Surrogate-model predictions

* tantalum monoboride (001) (Cmcm)/antimony(0001) (R-3m) stack: estimated r2SCAN+rVV10 separation work 1.9 J/m²
* I4/mcm Hf2Si(001) on F-43m YNiBi(100): estimated r2SCAN+rVV10 (remark: this method failed a lab check: work of separation) separation work 2.9 J/m²
* AlGaN2(100) (Pmc2_1) [wurtzite (11-20)]/Y3TaO7(010) (C222_1) stack: estimated r2SCAN+rVV10 separation work 1.6 J/m²
* thulium(0001) (P6_3/mmc)/diplatinum silicide (101) (I4/mmm) stack: estimated r2SCAN+rVV10 separation work 4.1 J/m²
* P21212 Pd7Se4(110) on P6/mmm NbB2(0001): estimated r2SCAN+rVV10 separation work 4 J/m²
* copper(100) (Fm-3m)/SrSn(001) (Cmcm) stack: estimated r2SCAN+rVV10 separation work 1.8 J/m²
* Fd-3m YRh2(100) on R-3m Y2C(10-14): estimated r2SCAN+rVV10 separation work 3 J/m²
* Nb2AlC(0001) (P6_3/mmc)/palladium silicide (10-10) (P-62m) stack: estimated r2SCAN+rVV10 separation work 4.4 J/m²
* Cr3C(001) (Pnma)/dihafnium sulfide (10-12) (P6_3/mmc) stack: estimated r2SCAN+rVV10 separation work 4 J/m²
* I4/mmm TiGa3(112) on Cmcm HfGe2(010): estimated r2SCAN+rVV10 separation work 2.8 J/m²
* zirconium disilicide (010) (Cmcm)/palladium(100) (Fm-3m) stack: estimated r2SCAN+rVV10 separation work 5 J/m²
* dicobalt boride (211) (I4/mcm)/indium(001) (I4/mmm) stack: estimated r2SCAN+rVV10 separation work 2.3 J/m²